These calculated values have been blurred a little, so none is exact

With approximate HSE06, we obtain for the +1 state of Cu on interstitial sites in BAs (zinc-blende) a rate-limiting migration barrier (in all three dimensions) of 1.1 eV.

Calculations on vacancy-mediated S_O (V_O partner) in the 0 charge state in ZrO2 (monoclinic) with approximate r2SCAN (remark: In HSE06, in the smaller cell, the end of a hop relaxed to below the form that HSE06's barrier counts from, so that barrier may be too low by about 0.1 eV) yield a kinetic barrier to long-range diffusion (along [0 1 0]) of 3.25 eV.

With approximate HSE06, we obtain for interstitial Ge [+4] in La2O3 (hexagonal) (remark: The lowest form's or the saddle's largest moves, in the smaller cell and then in HSE06, add up to over 0.8 Å, so HSE06's value is less sure) a long-range migration barrier (within the (0 0 1) plane) of 0.97 eV.

Calculations on interstitially diffusing B with charge +3 in anatase TiO2 with approximate r2SCAN yield an energy barrier for diffusion (excluding formation) (in all three dimensions) of 1.28 eV.

With approximate r2SCAN, we obtain for diffusing Mn interstitials [+2] in β-Si3N4 (unpaired electrons: 5) a diffusion barrier (along [0 0 1]) of 0.07 eV.

Calculations on Zr interstitial, q = +4 in InGaZnO4 (space group P2/m) (ordered crystalline) with approximate r2SCAN (remark: In r2SCAN a form with the displaced host atom further from the guest, or the host further rearranged, lies up to 0.9 eV below the lowest compact form) yield a migration energy (along [0 1 0]) of 1.51 eV.

With approximate r2SCAN, we obtain for migration of interstitial Ni in ZrSiO4 (space group I41/amd) (zircon-type, charge +2, unpaired electrons: 2) a kinetic barrier to long-range diffusion (along [0 0 1]) of 0.91 eV.

Calculations on Si-site As with an adjacent Si vacancy in the 0 charge state in silicon (unpaired electrons: 1) with approximate HSE06 yield an activation energy for migration (in all three dimensions) of 1.06 eV.